Estimated by a model fitted to DFT

Calculations on SnWO₄(010) (Pnna) on top of BiGaO₃(010) (Pcca) with surrogate r2SCAN+rVV10 yield a work of separation of 1.2 J/m².
Calculations on Ti₂InN(0001) (P6₃/mmc) on top of TiIr₃(110) (Pm3̄m) with surrogate r2SCAN+rVV10 yield a work of separation of 6.1 J/m².
With surrogate r2SCAN+rVV10, we obtain for Bi₄Te₃(101̄4) (R3̄m) on top of K₂S(111) (Fm3̄m) a work of separation of 0.3 J/m².
Calculations on Bi₂Ir₂O₇(111) (Fd3̄m) on top of Ir₄Si₅(100) (P2₁/m) with surrogate r2SCAN+rVV10 yield a work of separation of 2.4 J/m².